In place of calculations or measurements, all entries below give a machine-learned model's estimate of what the named method would yield. Some random noise has been added.

The ML-predicted r2SCAN result for the dopant segregation energy (best interface site relative to the semiconductor interior, negative if the interface is preferred) of the Al interstitial at the buried interface of TaPt3 (relaxed from COD 1523695)-covered Si(110) (remark: an idealized interface) is about -3.22 eV.
For V5Si3 on SiGe(001) with one S atom in an interstitial position at the interface (remark: an idealized interface), the dopant segregation energy (positive if the dopant prefers the semiconductor interior to every interface site) expected from ML-predicted r2SCAN is -3.1 eV.
Q: What is the ML-predicted r2SCAN interfacial segregation energy (energy at the preferred interface site, taking the semiconductor interior as zero) for Lu on Si(001) with an extra Na atom between lattice sites at the interface (remark: an idealized interface)? A: about -1.7 eV.
For an extra Nb atom between lattice sites at the Si(111) face beneath a layer of V3Ge (remark: an idealized interface), the ML-predicted r2SCAN bulk-to-interface segregation energy is -2.91 eV.
Applied to an interstitial N atom in the interfacial region of Hf3Rh5/Ge(001) (remark: an idealized interface), ML-predicted r2SCAN gives the interface segregation energy (referenced to the dopant inside the semiconductor, negative if the best interface site attracts it) as -2.73 eV.
[ML-predicted r2SCAN] The interfacial segregation energy (energy at the preferred interface site, taking the semiconductor interior as zero) for the N-on-Si substitution at the buried interface of ScZn-covered Si(001) (remark: an idealized interface) is -3.6 eV.
Question: For Sb on Si(110) with substitutional Te on the Si site at the interface (remark: an idealized interface), what is the bulk-to-interface transfer energy (dopant energy at the best interface site minus that in the semiconductor) in ML-predicted r2SCAN? Answer: -1.9 eV.
We report the ML-predicted r2SCAN segregation energy (best interface site versus semiconductor bulk, negative values favour pile-up) for the W_i defect placed at the Ru-on-SiGe(001) interface (remark: an idealized interface) as about -2.86 eV.
Using ML-predicted r2SCAN, we find that the best-site segregation energy (interface minus semiconductor interior) for an interface between IrGe and Si(111) containing an interstitial Ta atom (remark: an idealized interface) is -2.6 eV.
If ML-predicted r2SCAN is used for B substituting for Si at the HfGe2/Si(001) interface (remark: an idealized interface), the resulting bulk-to-interface segregation energy is -0.7 eV.
The segregation energy (negative when the best interface site is more stable than a site inside the semiconductor) for the Zr5Ge3/Si(110) heterointerface hosting a single S interstitial (remark: an idealized interface), according to ML-predicted r2SCAN, is -1.8 eV.
